Estimates from a network trained on simulations for possibly hypothetical materials (not first-principles results).

ML-hybrid DFT (HSE06) run on Dion–Jacobson layered perovskite RbSr2Ta3O10 finished: predicted band gap = 3.53 eV
ML-DFT (r2SCAN) run on Sr3ZnO4 [Cm] finished: electronic permittivity = 3.53
ML-DFT (r2SCAN) run on Co with Pd in solid solution (850 K) finished: free energy of segregation to grain boundaries = -0.31 eV
ML-DFT (r2SCAN) run on RbTa3O8 [Ibam] finished: electron effective mass = 1.67 m_e
ML-DFT (r2SCAN) run on glassy Sn0.28Ge0.14Te0.54Se0.04 (remark: a learned potential made the glass) finished: static dielectric constant = 38.6
ML-r2SCAN+rVV10 run on ThICl [P3m1] finished: predicted band gap = 0.00 eV
ML-r2SCAN+rVV10 run on amorphous Pt79Al21 oxynitride with 23% N (remark: a learned potential made the glass) finished: formation energy = -1.25 eV/atom
ML-HSE06+SOC run on In0.375Al0.1875Ga0.4375As/gallium antimonide heterojunction, coherently strained to (001)-oriented AlAs0.375Sb0.625 (remark: this method failed a lab check) finished: hole barrier from the first layer into the second = -0.70 eV
ML-r2SCAN+rVV10 run on Cs9Rb9Sb2Te6 [P63cm] finished: formation energy = -1.03 eV/atom
ML-DFT (r2SCAN) run on film of Y3Au on a-SiO2 (remark: a learned potential made the glass) finished: unrelaxed work of separation = 3.18 J/m²
ML-hybrid DFT (HSE06) run on K2InTiCl6 [P-1] finished: predicted band gap = 2.36 eV
ML-r2SCAN+D4 run on MnNi5 [Amm2], (010) slab finished: surface energy = 2.42 J/m2
ML-r2SCAN+U, with HSE06's ε∞ run on HoVO4 [P2/c] finished: static dielectric constant = 16.9
an ML model of the study of a defect (r2SCAN+rVV10, against HSE06's band edges) run on ScZrRh2SbTe [P-4m2], hydrogen in an interstitial position (remark: further charges may be stable) finished: defect's formation energy in mid-gap, under the growth that favours it = 1.74 eV
ML-DFT (PBEsol) run on ZrSi5Ni13Pd2 [I4/mmm] finished: resistivity at 300 K = 23.1 μΩ cm
ML-DFT (r2SCAN) run on glassy Zr0.61Pb0.39O1.61 (remark: a learned potential made the glass) finished: static dielectric constant = 23.1
ML-r2SCAN+rVV10 run on amorphous La38Al34Hf20Ti8 oxide (remark: a learned potential made the glass) finished: Young's modulus = 105 GPa
ML-DFT (r2SCAN) run on LiSbTeO6 [P-31c] finished: electron effective mass = 0.46 m_e
ML-DFT (r2SCAN) run on In [I4/mmm], dilute Pt solute finished: heat of solution from its element = -0.41 eV
ML-r2SCAN+rVV10 run on AgCrTiSe4 [Ima2], (211) surface finished: ionization potential = 5.54 eV
ML-DFT (r2SCAN) run on Ti4Be5Si3 [Pm] finished: formation energy = -0.53 eV/atom
ML-DFT (r2SCAN) run on perovskite NaOsO3 (remark: without LO-TO splitting) finished: highest zone-center phonon = 792 cm-1
ML-r2SCAN, averaged at 300 K, over all directions run on LaBiGa2O6 [Cmc21] finished: mean hole mass = 2.74 mₑ
ML-DFT (r2SCAN) run on CsAuU2V2O12 [Pc], at 300 K finished: isotopically pure lattice thermal conductivity = 0.83 W/(m K)